Output of a DFT surrogate for known or invented materials

Ti2Ir2SnTe [I-42d] was studied in ML-r2SCAN meta-GGA, where its conduction-band effective mass equals 0.8 mₑ.
Within ML-r2SCAN+rVV10 with HSE06 band edges, Fe replacing Nd in CsNdSe2 [P6_3/mmc, #194] (at the chemical potential limit most favorable to the defect) (remark: further charges may be stable) is found to have an E_form (E_F at midgap) of 1.6 eV.
Within ML-HSE06 hybrid DFT, BeZnSe2 [P-42m] is found to have an electronic part of the relative permittivity (ε_el) of 5.8.
LiPr₂(SiN₂)₂F₃ [C2/c, #15] was studied in ML-r2SCAN meta-GGA (remark: without LO-TO splitting), where its ω_max(Γ) equals 1001 1/cm.
Within an ML model of a dielectric-dependent hybrid + SOC, the interface of Sr₀.₅Pb₀.₅Hf₀.₂₅Ti₀.₇₅O₃ with YScO₃, strained to NdScO₃ (001) (remark: this method failed a lab check) is found to have a valence band lineup (Sr₀.₅Pb₀.₅Hf₀.₂₅Ti₀.₇₅O₃ measured from YScO₃) of 0.8 eV.
Within ML-r2SCAN+rVV10, monolayer α-In2Se3 (tetrahedral In down) on Fe(110) is found to have a work of adhesion W_adh for rigid separation of 3.8 J/m^2.
Within ML-r2SCAN meta-GGA, the (001) surface of Ca2MnTiS5 [Pc] (from the bulk band edges) is found to have a valence band maximum below the vacuum level of 5.6 eV.
non-crystalline Al₀.₁₇As₀.₂₈Se₀.₅₅ was studied in ML-r2SCAN+rVV10 (remark: a learned potential made the glass), where its mass density (ρ) equals 4.2 g cm⁻³.